GeNb2S6 (space group Cc) by ML-r2SCAN => electronic contribution to the dielectric constant from r2SCAN 10.5